Learned estimates of DFT results (not simulated directly)

NaYSe2 (R-3m), at 300 K by ML-r2SCAN+rVV10 → isotopically pure lattice thermal conductivity 4 W/(m K)
Ag2InGaTe4 (I-4), temperature: 300 by ML-r2SCAN meta-GGA → mean lattice thermal conductivity with one isotope of each element at 300 K by the Boltzmann equation in r2SCAN 1.7 W/(m K)
rhombohedral Y3O3Te (R-3), at 300 K by ML-r2SCAN meta-GGA → isotopically pure lattice thermal conductivity 7 W/(m K)
monoclinic Co2P5O15 (P2/c), at 300 K by ML-r2SCAN+U → isotopically pure lattice thermal conductivity 1.8 W/(m K)
La2BeSe4 (C2/m), at 300 K by ML-r2SCAN+rVV10 → isotopically pure lattice thermal conductivity 1.4 W/(m K)
orthorhombic ScAl4Ga4P6N3 (Cmc21), at 300 K by ML-r2SCAN meta-GGA → isotopically pure lattice thermal conductivity 30 W/(m K)
Cs2Li2Cu2TaHfTe8 (P-1), temperature: 300 by ML-r2SCAN+rVV10 → mean lattice thermal conductivity with one isotope of each element at 300 K by the Boltzmann equation in r2SCAN 0.5 W/(m K)
monoclinic NaLiCdSiSe4 (P21), at 300 K by ML-r2SCAN+rVV10 → isotopically pure lattice thermal conductivity 0.9 W/(m K)
trigonal LiTlCd2FeS4 (P3m1), temperature: 300 by ML-r2SCAN+rVV10 → mean lattice thermal conductivity with one isotope of each element at 300 K by the Boltzmann equation in r2SCAN 1.4 W/(m K)
Sr4Y2MgBi2O13 (P-1), temperature: 300 by ML-r2SCAN meta-GGA → mean lattice thermal conductivity with one isotope of each element at 300 K by the Boltzmann equation in r2SCAN 2.5 W/(m K)
monoclinic YbAl3N4 (Cm), at 300 K by ML-r2SCAN meta-GGA → isotopically pure lattice thermal conductivity 43 W/(m K)
tetragonal Ag6TaNbTe8 (P-4m2), at 300 K by ML-r2SCAN+rVV10 → isotopically pure lattice thermal conductivity 1.8 W/(m K)
rhombohedral MgSiSe3 (R-3), at 300 K by ML-r2SCAN meta-GGA → isotopically pure lattice thermal conductivity 5 W/(m K)
congolite (Fe3B7O13Cl), at 300 K by ML-r2SCAN+U → isotopically pure lattice thermal conductivity 10 W/(m K)
orthorhombic Ca3YAlN4 (P212121), at 300 K by ML-r2SCAN meta-GGA → isotopically pure lattice thermal conductivity 4 W/(m K)
monoclinic Na2TiO2F (C2/m), at 300 K by ML-r2SCAN+U → isotopically pure lattice thermal conductivity 6 W/(m K)